Estimates, from a fitted model

ML-estimated average atomic volume [Å³ per atom]
Al2 S5 Sr2 | 23.7
Pr$_{1.88}$Sr$_{0.12}$MgIrO$_6$ | 12.34
Au1 O12 P4 Rb1 | 14.51
monoclinic Ag1 Cd2 H1 O7 Te2 [P2$_1$/c, no. 14] | 14.53
Y$_{0.992}$Ho$_{0.008}$As$_{0.97}$P$_{0.03}$O$_4$ | 12.97
Ge3 O15 Pb4 S1 Zn2 | 14.64
Ga2 Pt2 Sm1 | 18.44
Ge2 K2 Zn1 | 29.6
Fe$_3$Bi$_2$H$_{10}$CCl$_2$O$_{11}$ | 11.27
Ag3 La1 Na9 Sb5 | 27.4
Cr3 Pt4 Ru2 | 13.99
Ag2 Ca1 Hg2 O4 | 16.44
Ba$_2$CoTa$_{0.4}$Sb$_{0.6}$O$_6$ | 13.57
Cs3P3H5N | 23.0
Cs1 Dy2 Na3 Te5 | 34.8
Ba1 In2 Li2 O10 V2 | 13.27